ML-r²SCAN gives a-(SnO2)0.757(In2O3)0.081(WO3)0.162 (remark: a learned potential made the glass) a static relative permittivity εr of 14.8.

ML-r²SCAN gives a-Hf32Sb32Se36 (at.%) (remark: a learned potential made the glass) a static relative permittivity εr of 24.2.

ML-r²SCAN predicts that amorphous Bi65Mo35 oxide (remark: a learned potential made the glass) has a static relative permittivity εr of 23.4.

ML-r²SCAN predicts that a-Ge5Te65S30 (at.%) (remark: a learned potential made the glass) has a static relative permittivity εr of 27.0.